Task: estimate the ML-r2SCAN meta-GGA result for trigonal intermetallic YSrPdAu (P3m1, No. 156).
Answer: predicted energy gap 0.00 eV

Task: estimate the ML-r2SCAN meta-GGA result for rhombohedral SrCa(BO3)2 (R-3, No. 148).
Answer: predicted energy gap 2.00 eV

Task: estimate the ML-r²SCAN+rVV10 result for orthorhombic ordered RbI0.75Br0.25 (Cmmm, No. 65).
Answer: predicted energy gap 4.37 eV

Task: estimate the ML-r2SCAN meta-GGA result for AlNbO4 (P42/n).
Answer: predicted energy gap 4.16 eV

Task: estimate the ML-r2SCAN meta-GGA result for tetragonal samarium cobalt nitride SmCo3N2 (P4mm, No. 99) (remark: 4f levels left out).
Answer: predicted energy gap 0.00 eV

Task: estimate the ML-r²SCAN+rVV10 result for triclinic C16H13BrFN3O2S (P-1, No. 2).
Answer: predicted energy gap 2.89 eV

Task: estimate the ML-r2SCAN meta-GGA result for orthorhombic intermetallic LaPd2Ga3 (Cmcm, No. 63).
Answer: predicted energy gap 0.00 eV

Task: estimate the ML-r2SCAN meta-GGA result for tetragonal strontium zirconium oxide Sr3ZrO5 (P4/mmm, No. 123).
Answer: predicted energy gap 3.25 eV